At the ML-r2SCAN level, the (001) surface of BaPdCuSb2 [P4/nmm] shows a work function Φ of 3.83 eV.

At the ML-r2SCAN level, a Zr<sub>3</sub>ON(11-1) slab [C2/m, No. 12] shows a work function Φ of 3.17 eV.

At the ML-r2SCAN level, the (310) surface of HfMo [Pm-3m] shows a work function Φ of 3.67 eV.

According to ML-r2SCAN, a BaRh<sub>4</sub>MgSi<sub>2</sub>(102) slab [P4/mmm, No. 123] has a work function Φ of 3.46 eV.

According to ML-r2SCAN, a LaSn<sub>2</sub>(105) slab [I4<sub>1</sub>/amd, No. 141] has a work function Φ of 3.66 eV.

At the ML-r2SCAN+rVV10 level, a Mo<sub>5</sub>Ru(20-21) slab [P-3m1, No. 164] shows a work function Φ of 4.19 eV.

At the ML-r2SCAN+rVV10 level, a Ti<sub>4</sub>MoC<sub>4</sub>N(10-11) slab [R-3m, No. 166] shows a work function Φ of 3.94 eV.

According to ML-r2SCAN, a La<sub>2</sub>ScZrN<sub>4</sub>(100) slab [P2/m, No. 10] has a work function Φ of 1.86 eV.